V2NbO in P-4m2 / ML-r²SCAN+U / formation enthalpy: -1.0 eV per atom
ZrSiO4 (101)–Mg (0001) interface / ML-r²SCAN+rVV10 with HSE06 band edges / electron Schottky barrier: 1.7 eV